# ML estimates for materials that may not exist

Within an ML model of a dielectric-dependent hybrid + SOC, the NaSbO₃/PbHfO₃ heterojunction on CaTi₀.₇₅Ge₀.₂₅O₃(001) (remark: this method failed a lab check) is found to have a hole barrier from the first layer into the second of -1.94 eV. Within ML-DFT-r2SCAN, orthorhombic praseodymium gallate (300 K) is found to have an isotopically pure lattice thermal conductivity of 6.0 W/(m K). Ba₅Sr₂Zn₃Cl₅F₁₅ in Cmc2₁ was studied in ML-HSEsol, where its energy of formation equals -3.40 eV per atom. Within ML-DFT-r2SCAN, a (041)-oriented surface of zirconium monosilicide (ZrSi) in Cmmm is found to have an adsorption energy of C by r2SCAN of 2.20 eV. LaDyO₂Cl₂ in P4/nmm was studied in ML-DFT-r2SCAN, where its static permittivity equals 15.4. SmK(CoO₂)₂ in Pbcn was studied in ML-DFT-r2SCAN (remark: 4f levels left out), where its estimated band gap equals 1.16 eV. A (101)-oriented surface of calcium tungstate (CaWO₄) in P2₁/c (from the bulk band edges) was studied in ML-DFT-r2SCAN, where its ionization potential equals 7.43 eV. Ti₃SiGeMo₂As₄ in P3m1 was studied in ML-DFT-r2SCAN, where its shear modulus equals 87 GPa. Within ML-HSEsol, ZnCd₄Si₁₂Te₈Se₂₁ in I-4 is found to have a static permittivity of 7.8. Within ML-DFT-r2SCAN, Fe–Lu–Ta–Si metallic glass (49 at.% Fe, 27 at.% Lu, 11 at.% Ta and 13 at.% Si) (remark: a learned potential made the glass) is found to have a density of 10.10 g/cm³. Within ML-HSE06 + SOC, the GaAs/Si heterojunction on Ge(001) (remark: this method failed a lab check) is found to have a hole barrier from the first layer into the second of 0.07 eV. Within ML-r2SCAN with HSE06 band edges, Co vacancy in BiCoTeO6 in P312 (remark: further charges may be stable) is found to have a transition level above valence band (+1/0) of 0.44 eV. Within ML-HSE06 + SOC, the In₀.₃₁₂₅Ga₀.₆₈₇₅Sb/GaAs heterojunction on In₀.₇₅Al₀.₂₅As(001) (remark: this method failed a lab check) is found to have a hole barrier from the first layer into the second of 0.60 eV. Bi₂MgB₂O₇ in P-42₁m was studied in ML-DFT-HSE06, where its estimated band gap equals 3.79 eV. Within ML-DFT-HSE06, C₁₁H₁₅N₃O₃S in P-1 is found to have an estimated band gap of 3.91 eV. Ruthenium dissolved at low concentration in gold (Au) was studied in ML-DFT-r2SCAN, where its heat of solution from its element equals 1.41 eV. Within ML-r2SCAN+rVV10 with HSE06 band edges, Mn substituting for Sr (Mn_Sr) in Ba₃Sr₃Sb₂N₂ in P6₃/mmc (remark: further charges may be stable) is found to have a transition level above valence band (+1/0) of 0.30 eV. the cubic CdSe (111)A/BaAu₂O₄ (110) heterojunction was studied in ML-r2SCAN+rVV10 with HSE06 band edges, where its valence offset (film less substrate) equals 0.79 eV. CaMgBrCl₂F in P2₁/m was studied in ML-DFT-HSE06, where its electronic permittivity equals 2.87. Fe–Hf–W–Co metallic glass (55 at.% Fe, 25 at.% Hf, 14 at.% W and 6 at.% Co) was studied in ML-DFT-r2SCAN (remark: a learned potential made the glass), where its density equals 11.98 g/cm³. A (51-2)-oriented surface of Ba₁₂ZrIn₃Pt₂ in Cm was studied in ML-DFT-r2SCAN, where its work function equals 2.35 eV. Within ML-r2SCAN+D3, amorphous Ga24Te59S17 (remark: a learned potential made the glass) is found to have a formation energy of -0.23 eV/atom. Within an ML model of a dielectric-dependent hybrid + SOC, the β-Al₁.₂₅In₀.₅Ga₀.₂₅O₃/β-Al₀.₅In₀.₅GaO₃ heterojunction on β-In₀.₂₅Ga₁.₇₅O₃(−201) (remark: this method failed a lab check) is found to have a hole barrier from the first layer into the second of -0.33 eV. Within ML-DFT-r2SCAN, Y₂MgPt₄Al₃ in P-4m2 is found to have an estimated band gap of 0.00 eV. a-SiO₂/(Mo,Tm)Ox/a-HfO₂ (Mo:Tm = 50:50 in the interlayer) was studied in ML-DFT-r2SCAN (remark: a learned potential made the glass; this method failed a lab check; the HfO2 is largely crystalline), where its threshold shift equals -0.130 V. ordered Ba₀.₅Sr₁.₅Sn in Pmc2₁ was studied in ML-DFT-r2SCAN, where its estimated band gap equals 0.43 eV. the In₀.₈₇₅Ga₀.₁₂₅As/In₀.₃₇₅Al₀.₁₂₅Ga₀.₅As heterojunction on In₀.₂₅Ga₀.₇₅As(001) was studied in ML-HSE06 + SOC (remark: this method failed a lab check), where its electron barrier from the first layer into the second equals 0.38 eV. K₃SmGeSe₂S₃ in P2₁/m was studied in ML-HSEsol, where its static permittivity equals 9.2. Within ML-DFT-r2SCAN, a (101)-oriented surface of HfIr₂Al₅ in I4/mmm is found to have a work function of 4.35 eV. Within ML-HSE06 + SOC, the Hg₀.₁₈₇₅Zn₀.₈₁₂₅S₀.₉₃₇₅Se₀.₀₆₂₅/Zn₀.₅₆₂₅Cd₀.₄₃₇₅S heterojunction on ZnSe(001) (remark: this method failed a lab check) is found to have an electron barrier from the first layer into the second of 0.04 eV. A neutral Te vacancy (V_Te) in Sc₂In₃Bi₃Te₉S₃ in P-1 (Te-rich chemical potentials) was studied in ML-r2SCAN+rVV10, where its defect formation energy equals 1.47 eV. Within ML-DFT-HSE06, Cs2RuF6 in I4/mmm is found to have an estimated band gap of 2.52 eV.